Calculated results with some random noise added

At the approximate HSE06 hybrid DFT level, C at an interstitial site neighboring a P substitutional in Si (silicon) shows a (1+/0) donor level above the valence band of 0.29 eV.

At the approximate HSE06 hybrid DFT level, H at an interstitial site neighboring H at an interstitial site in sinoite (disilicon dinitride oxide) (remark: the host may rearrange around H_i–H_i(-2)) shows a (0/2-) transition level above the valence band of 5.4 eV.

At the approximate HSE06 hybrid DFT level, Zr on Al's site next to a vacancy of Al in wurtzite AlN (P63mc) shows a (1-/2-) double acceptor level above the valence band of 2.64 eV.

At the approximate HSE06 hybrid DFT level, Ga on Zr's site next to Si on Zr's site in monoclinic ZrO2 (P21/c) (remark: the host may rearrange around Ga_Zr–Si_Zr(+1)) shows a (1+/0) donor level above the valence band of 0.11 eV.

According to approximate HSE06 hybrid DFT, a Zr vacancy neighboring W substituting for Hf in monoclinic HfZrO$_{4}$ (HZO) (No. 7) (long-range-ordered alloy) (remark: a level of W_Hf–v_Zr may be missing) has a (0/2-) transition level above the valence band of 1.63 eV.

At the approximate HSE06 hybrid DFT level, F at an interstitial site neighboring Nb substituting for Hf in baddeleyite-type hafnium oxide (remark: Nb_Hf–F_i can rearrange into a lower defect) shows a (1-/2-) double acceptor level above the valence band of 4.94 eV.

According to approximate HSE06 hybrid DFT, F substituting for O neighboring Al substituting for Ti in rutile titanium dioxide (No. 136) (remark: sensitive to the host's soft mode) has a (1+/0) donor level above the valence band of 0.19 eV.

At the approximate HSE06 hybrid DFT level, C on O's site next to Ga on Si's site in alpha-quartz SiO2 (P3221) (remark: C_O–Ga_Si(+1) has rearranged away from the named sites; C_O–Ga_Si can rearrange into a lower defect) shows a (1+/0) donor level above the valence band of 3.75 eV.